Estimates for ideal, clean interfaces

## P-3m1 Ag2F(10-10) on R-3m PdCoO2(01-12)
ML-predicted r2SCAN+rVV10 results
ideal work of separation (W_sep): 1.43 J m-2

## Ia3̄ Lu₂O₃(110) covered by I4̄2d CuBS₂(101)
ML-predicted r2SCAN+rVV10 results
ideal work of separation (W_sep): 1.32 J m-2